Calculated results with some random noise added

zinc-blende ZnTe, interstitial Pd atoms in charge state 0
functional: approximate r2SCAN
long-range migration barrier (in all three dimensions): 0.58 eV

SnO2, diffusing Ga interstitials in the +3 charge state, rutile
functional: approximate HSE06
migration barrier (along [0 0 1]): 0.52 eV

InP (space group F-43m), migration of interstitial Ni, zinc-blende, charge 0
functional: approximate HSE06
rate-limiting migration barrier (in all three dimensions): 0.6 eV

GaP, Sn in interstitial configuration [0], zinc-blende
functional: approximate r2SCAN
migration barrier (in all three dimensions): 1.17 eV

ZnSe, interstitial Sb atom in the +3 charge state, zinc-blende
functional: approximate HSE06
activation energy for migration (in all three dimensions): 0.47 eV

AlAs (space group F-43m), +2 state of Ge_i, zinc-blende
functional: approximate r2SCAN
hopping barrier for long-range diffusion (in all three dimensions): 1.39 eV

hexagonal La2O3, +1 state of interstitial Au atoms
functional: approximate r2SCAN
migration energy (within the (0 0 1) plane): 0.54 eV

YF3 (space group Pnma), interstitial Pd atom carrying total charge 0, orthorhombic
functional: approximate r2SCAN
migration barrier (along [0 1 0]): 0.26 eV

fcc Au, W_Au–V_Au pair
functional: approximate r2SCAN
long-range migration barrier (in all three dimensions): 1.33 eV

In2O3 (space group Ia-3), interstitial W, q = +6, bixbyite
functional: approximate HSE06
remark: r2SCAN's barrier changed by -1.14 eV from the smaller supercell to the larger, so it may not be converged in the cell's size; In r2SCAN a form with the displaced host atom further from the guest, or the host further rearranged, lies up to 1.2 eV below the lowest compact form
migration energy (in all three dimensions): 1.64 eV